Machine-learning estimates, not calculations

crystal & space group & system & method & result \\
\hline
monoclinic HfO2 & - & Fe_i defect next to the Li_i defect & ML-predicted HSE06 & stabilization energy of the pair in Fe_i(+4) + Li_i(+1) → Fe_i–Li_i(+5) -0.58 eV \\
α-Al2O3 & R-3c & one Ca atom in place of a host Al atom paired with Zn occupying one Al site at nearest-neighbour distance & ML-estimated HSE06 & binding energy (positive if they attract) (between neutral defects) 0.58 eV \\